Machine-learning estimates, not calculations

At the estimated DFT-HSE06 level, an O-site vacancy complexed with a Na interstitial defect (V_{O}–Na_{i}) in polar orthorhombic hafnium(IV) oxide [Pca21] (remark: shallow levels aren't counted) shows a (+1/+3) charge transition level below the CBM of 2.58 eV.
According to ML-estimated DFT-HSE06, vacancy-assisted diffusion of substitutional P on O sites in θ-aluminum(III) oxide (q = -1) has a migration barrier of 4.48 eV.
According to ML-predicted DFT-HSE06, Pd replacing Si complexed with Sb replacing C (Pd_{Si}–Sb_{C}) in 4H-carborundum has a binding energy (Fermi energy at mid-gap, > 0 is attractive) of 1.1 eV.